Machine-learning estimates, not calculations

compound & symmetry & case & functional & result \\
\hline
wurtzite BeO & - & one Co atom in an interstitial position in the first coordination shell of a single Li interstitial & estimated HSE06 & equilibrium binding energy at the conduction band's bottom 0.72 eV \\
4H-SiC & - & one Ge atom in place of a host Si atom as a nearest neighbour of a single Ni interstitial & ML-estimated HSE06 & binding energy of the complex formed via Ge_Si(0) + Ni_i(+2) → Ge_Si–Ni_i(+2) -0.03 eV \\
wurtzite GaN & - & first-neighbour pair formed by the V_Ga defect and substitutional Ni on the Ga site & ML-HSE06 & neutral complex dissociation energy 0.85 eV \\
zinc-blende GaSb & F-43m & first-neighbour pair formed by Se occupying one Sb site and a single Ga interstitial & ML-estimated HSE06 & charge-neutral pair binding energy 0.53 eV \\
bulk 2H-MoS2 & - & complex of a Cl atom occupying a S site and an O_S substitution & estimated HSE06 & binding energy at E_F = the valence band's top 0.16 eV \\
alpha-quartz SiO2 & - & Li_i defect directly beside substitutional Cu on the Si site & ML-estimated HSE06 & energy lowering upon pairing, Cu_Si(-2) + Li_i(+1) → Cu_Si–Li_i(-1) 3.07 eV \\
θ-Al2O3 & C2/m & one F atom in an interstitial position and an extra Ni atom between lattice sites on neighbouring sites & surrogate HSE06 & binding energy for F_i(-1) + Ni_i(+1) → F_i–Ni_i(0) 0.96 eV \\
zircon, ZrSiO4 & - & chlorine replacing an oxygen atom next to a V_Zr vacancy & surrogate HSE06 & binding energy of the complex formed via Cl_O(+1) + v_Zr(-2) → Cl_O–v_Zr(-1) 3.13 eV \\
cubic Y2O3 & - & Cl_O-Li_i complex & surrogate HSE06 & pair binding energy (Cl_O(+1) + Li_i(+1) → Cl_O–Li_i(+2)) -0.15 eV \\
rhombohedral LaAlO3 & - & Se on the O sublattice with substitutional W on the Al site as its nearest neighbour & surrogate HSE06 & E_B (neutral) 0.44 eV \\
zinc-blende CdTe & F-43m & complex of interstitial Be and a single I atom replacing Te at nearest-neighbour separation & estimated HSE06 & reaction energy gain for I_Te(+1) + Be_i(0) → I_Te–Be_i(+1) 0.27 eV \\
bixbyite Sc2O3 & - & F on O's site next to S on O's site & ML-estimated HSE06 & pair binding energy (F_O(+1) + S_O(+2) → F_O–S_O(+3)) -0.23 eV \\
β-Ga2O3 & - & Al_Ga-Mn_i pair & estimated HSE06 & pair binding energy for a Fermi level at the host's own trapped hole's level 0.03 eV \\
zinc-blende ZnSe & - & nearest-neighbor pair of a Mn interstitial and a Ga_Zn substitution & surrogate HSE06 & energy lowering upon pairing, Ga_Zn(+1) + Mn_i(+1) → Ga_Zn–Mn_i(+2) -0.13 eV \\
germanium & - & In on the Ge sublattice and substitutional W on the Ge site side by side & ML-estimated HSE06 & defect-pair binding energy for In_Ge(-1) + W_Ge(+2) → In_Ge–W_Ge(+1) 0.96 eV \\
zinc-blende InP & F-43m & Ag on the In sublattice and C at a site normally held by P side by side & ML-estimated HSE06 & binding energy for all-neutral constituents 0.34 eV \\
monoclinic HfO2 & - & extra Be atom between lattice sites next to C occupying one Hf site & ML-HSE06 & reaction energy gain for C_Hf(-3) + Be_i(0) → C_Hf–Be_i(-3) 3.59 eV \\
cuprite Cu2O & - & first-neighbour pair formed by In substituting for Cu and La occupying one Cu site & ML-predicted HSE06 & binding energy evaluated at the valence band's top -0.87 eV \\
fluorite CaF2 & - & C substituting for F next to a F_Ca substitution & ML-estimated HSE06 & fixed-charge binding energy (q = -6) 0.39 eV \\
crystalline InGaZnO4, with Ga and Zn ordered in rows & - & Fe at a site normally held by Ga and one Sn atom in place of a host In atom side by side & estimated HSE06 & binding energy with pair and constituents neutral 0.56 eV \\
In0.5Ga0.5As, with In and Ga in alternate (001) planes (the real alloy is mostly random) & - & Ca on the Ga sublattice and Ca substituting for Ga on neighbouring sites & surrogate HSE06 & binding energy (positive if they attract) (Ca_Ga(-1) + Ca_Ga(-1) → Ca_Ga–Ca_Ga(-2)) -0.43 eV \\
quartz-type GeO2 & - & nearest-neighbour configuration of the Fe interstitial and a single Hf atom replacing Ge & estimated HSE06 & binding energy (positive if they attract) (Hf_Ge(0) + Fe_i(+2) → Hf_Ge–Fe_i(+2)) 0.34 eV \\
diamond (C) & - & S on C's site next to interstitial N & ML-HSE06 & binding energy, neutral complex from neutral partners 3.67 eV \\
zinc-blende GaP & - & complex of S substituting for P and interstitial F at nearest-neighbour separation & ML-HSE06 & binding energy with pair and constituents neutral 2.58 eV \\
anatase TiO2 & - & nearest-neighbour configuration of the Fe-on-Ti substitution and substitutional F on the O site & ML-HSE06 & binding energy (positive if they attract) (F_O(+1) + Fe_Ti(-2) → F_O–Fe_Ti(-1)) 0.35 eV \\
zinc-blende AlAs & - & 1NN complex of the Mg-on-Al substitution with the Cd_Al substitutional defect & surrogate HSE06 & reaction energy gain for Cd_Al(-1) + Mg_Al(-1) → Cd_Al–Mg_Al(-2) -0.37 eV \\
silicon & - & Cr interstitial paired with a H_i interstitial & ML-HSE06 & binding energy (Fermi level at the valence band's top) 0.26 eV \\
SiGe, ordered as zinc blende (the real alloy is random) & - & Sn-on-Ge substitution immediately neighbouring In substituting for Si & ML-estimated HSE06 & fixed-charge binding energy (q = -1) -0.08 eV \\
zinc-blende ZnTe & - & single Be atom replacing Zn and the Sn-on-Zn substitution side by side & ML-HSE06 & E_B (neutral) 0.19 eV \\
litharge-type SnO & - & nearest-neighbour pair of Li occupying one Sn site and N at a site normally held by O & ML-predicted HSE06 & binding energy of the complex formed via Li_Sn(-1) + N_O(-1) → Li_Sn–N_O(-2) -0.4 eV \\
sinoite (disilicon dinitride oxide) & - & vanadium interstitial defect next to a Na-for-Si substitution & ML-predicted HSE & binding energy of the complex for (Na$_{Si}$-vanadium$_{i}$)$^{-1}$ formed from Na$_{Si}^{-2}$ + vanadium$_{i}^{+1}$ (isolated defects minus complex) 3.36 eV \\
bulk hexagonal BN & - & first-neighbour pair formed by Hf substituting for B and Al at a site normally held by B & ML-estimated HSE06 & neutral complex dissociation energy 0.66 eV \\